Properties predicted by machine learning for possibly hypothetical materials:

ML-r²SCAN+rVV10 run on Imm2 Cu₂SnTe₃ (010) on top of P3₁21 GeO₂ (101̄0) (remark: this method failed a lab check) finished: work of separation = 1.04 J/m²
ML-r²SCAN+rVV10 run on Pm3̄m LaPd₃ (111) on top of Pmn2₁ AgCu₂PS₄ (110) (remark: this method failed a lab check) finished: work of separation = 1.40 J/m²
ML-r²SCAN+rVV10 run on R-3m Ba3V2O8(01-15) on Fm-3m Au(111), fit 3 (remark: this method failed a lab check) finished: work of separation = 0.77 J/m²
ML-r²SCAN+rVV10 run on F-43m ZnTe(110) on P-3m1 HfSe2(0001) (remark: this method failed a lab check) finished: work of separation = 0.20 J/m²
ML-r²SCAN+rVV10 run on P6̄2m Pt₂Ge (101̄0) on top of Fm3̄m PaN (110) (remark: this method failed a lab check) finished: work of separation = 3.67 J/m²
ML-r²SCAN+rVV10 run on P4/nmm LaOF (001) on top of F4̄3m GaN (110) (remark: this method failed a lab check) finished: work of separation = 1.78 J/m²
ML-r²SCAN+rVV10 run on P6₃/mmc Ti₃AlC₂ (0001) on top of I4/mmm Li₂CN₂ (101) (remark: this method failed a lab check) finished: work of separation = 1.35 J/m²
ML-r²SCAN+rVV10 run on P6₃/mmc Os (0001) on top of I4/m Nb₂₁S₈ (110) (remark: this method failed a lab check) finished: work of separation = 5.01 J/m²
ML-r²SCAN+rVV10 run on R3̄m PdCoO₂ (011̄2) on top of Pnma LaAsTe (001) (remark: this method failed a lab check) finished: work of separation = 1.45 J/m²
ML-r²SCAN+rVV10 run on P3̄m1 PtSe₂ (0001) on top of I4̄ Cu₂ZnSnS₄ (100) (remark: this method failed a lab check) finished: work of separation = 0.20 J/m²
ML-r²SCAN+rVV10 run on P3̄m1 BaMg₂Bi₂ (101̄1) on top of C2/m Ti₈Se₃ (001) (remark: this method failed a lab check) finished: work of separation = 1.40 J/m²
ML-r²SCAN+rVV10 run on I4̄2d CuAlS₂ (101) on top of F4̄3m InP (111)A, coincidence cell 2 (remark: this method failed a lab check) finished: work of separation = 0.95 J/m²